Surrogate-model predictions

With ML-r²SCAN+rVV10, we obtain for Pd (111)/hexagonal YSi$_{2}$ (11$\bar{2}$0) an ideal work of separation (W$_{sep}$) of 3.85 J m⁻². With ML-r²SCAN+rVV10, we obtain for NbC (100)/cubic ZrO$_{2}$ (111) (remark: this method failed a lab check: work of separation) an ideal work of separation (W$_{sep}$) of 1.24 J m⁻². With ML-r²SCAN+rVV10, we obtain for a film of Ir (111) on Mo-ended Mo$_{2}$B (001) (CuAl2 type) (remark: this method has passed no lab check, and failed one on pairs that react) a separation work of 5.82 J m⁻². With ML-r²SCAN+rVV10, we obtain for Nb$_{2}$C (100)/Ti$_{6}$O (10$\bar{1}$0) an ideal work of separation (W$_{sep}$) of 4.67 J m⁻². Calculations on Hf (0001)/RuO$_{2}$ (110) with ML-r²SCAN+rVV10 yield an ideal work of separation (W$_{sep}$) of 5.88 J m⁻². With ML-r²SCAN+rVV10, we obtain for I4/m Nb5Se4(100) on Cmcm TaB(010) an ideal work of separation (W$_{sep}$) of 2.22 J m⁻². With ML-r²SCAN+rVV10, we obtain for Cu (111)/V$_{3}$Si (110) an ideal work of separation (W$_{sep}$) of 3.95 J m⁻². With ML-r²SCAN+rVV10, we obtain for V$_{2}$AlC (0001)/AgAlTe$_{2}$ (103) (remark: this method failed a lab check: work of separation) an ideal work of separation (W$_{sep}$) of 2.57 J m⁻². With ML-r²SCAN+rVV10, we obtain for Co$_{2}$B (101)/BiTaO$_{4}$ (010) (remark: this method failed a lab check: work of separation) an ideal work of separation (W$_{sep}$) of 0.61 J m⁻². Calculations on an ilmenite-type CaSnO3(0001)/LaCrO3(110) stack with ML-r²SCAN+rVV10 yield an ideal work of separation (W$_{sep}$) of 1.65 J m⁻². With ML-r²SCAN+rVV10, we obtain for P-3m1 TiSe2(0001) on Im-3m Ta(111) an ideal work of separation (W$_{sep}$) of 2.32 J m⁻². With ML-r²SCAN+rVV10, we obtain for a film of Ce (111) on ZrSi (210) (FeB type) (remark: this method has passed no lab check, and failed one on pairs that react) a separation work of 2.66 J m⁻². Calculations on V$_{5}$Si$_{3}$ (101)/Cu$_{3}$Ge (100) with ML-r²SCAN+rVV10 yield an ideal work of separation (W$_{sep}$) of 3.21 J m⁻². With ML-r²SCAN+rVV10, we obtain for F-43m GaN(100) on P-43m Cu3VS4(110) an ideal work of separation (W$_{sep}$) of 1.38 J m⁻². With ML-r²SCAN+rVV10, we obtain for MgAu (111)/NbAu$_{2}$ (11$\bar{2}$0) an ideal work of separation (W$_{sep}$) of 2.57 J m⁻². With ML-r²SCAN+rVV10, we obtain for Fm-3m ZrO2(110) on Pn-3m Cu2O(110) an ideal work of separation (W$_{sep}$) of 1.53 J m⁻². With ML-r²SCAN+rVV10, we obtain for CrO$_{2}$ (101)/Be$_{2}$C (111) (remark: this method failed a lab check: work of separation) an ideal work of separation (W$_{sep}$) of 2.53 J m⁻². With ML-r²SCAN+rVV10, we obtain for a film of Ba (110) on Mo$_{2}$B (101) (CuAl2 type) (remark: this method has passed no lab check, and failed one on pairs that react) a separation work of 2.06 J m⁻². Calculations on P212121 BeO2H2(001) on Pnnm RuAs2(101) with ML-r²SCAN+rVV10 yield an ideal work of separation (W$_{sep}$) of 0.79 J m⁻². Calculations on Zr$_{5}$Si$_{3}$ (0001)/TlBiTe$_{2}$ (01$\bar{1}$2) with ML-r²SCAN+rVV10 (remark: this method failed a lab check: work of separation) yield an ideal work of separation (W$_{sep}$) of 2.24 J m⁻². With ML-r²SCAN+rVV10, we obtain for Pm-3m LuMg(110) on I4/m Zr5Te4(110) an ideal work of separation (W$_{sep}$) of 1.61 J m⁻². Calculations on Ru (10$\bar{1}$0)/RuO$_{2}$ (110) with ML-r²SCAN+rVV10 yield an ideal work of separation (W$_{sep}$) of 2.92 J m⁻². Calculations on LaRhO$_{3}$ (001)/AlP (110) with ML-r²SCAN+rVV10 yield an ideal work of separation (W$_{sep}$) of 2.62 J m⁻². Calculations on HoHg (111)/WC (10$\bar{1}$1) with ML-r²SCAN+rVV10 yield an ideal work of separation (W$_{sep}$) of 3.12 J m⁻². Calculations on Ru (10$\bar{1}$0)/BiOF (001) with ML-r²SCAN+rVV10 (remark: this method failed a lab check: work of separation) yield an ideal work of separation (W$_{sep}$) of 0.95 J m⁻². With ML-r²SCAN+rVV10, we obtain for CaGeN$_{2}$ (110)/KPrO$_{2}$ (10$\bar{1}$4) an ideal work of separation (W$_{sep}$) of 1.28 J m⁻². With ML-r²SCAN+rVV10, we obtain for NbRh$_{3}$ (110)/Pd (111) an ideal work of separation (W$_{sep}$) of 4.36 J m⁻². Calculations on SnO$_{2}$ (101)/rhombohedral MoS$_{2}$ (0001) with ML-r²SCAN+rVV10 yield an ideal work of separation (W$_{sep}$) of 0.43 J m⁻². Calculations on ZrN (100)/Li$_{2}$AgSb (100) with ML-r²SCAN+rVV10 (remark: this method failed a lab check: work of separation) yield an ideal work of separation (W$_{sep}$) of 1.49 J m⁻². With ML-r²SCAN+rVV10, we obtain for TaNi$_{2}$ (001)/CuTe (001) an ideal work of separation (W$_{sep}$) of 1.8 J m⁻². Calculations on Mo$_{2}$C (101)/SrSi$_{6}$N$_{8}$ (110) with ML-r²SCAN+rVV10 (remark: this method failed a lab check: work of separation) yield an ideal work of separation (W$_{sep}$) of 3.39 J m⁻². Calculations on ZrIr$_{3}$ (110)/HfMo$_{2}$ (100) with ML-r²SCAN+rVV10 yield an ideal work of separation (W$_{sep}$) of 6.17 J m⁻².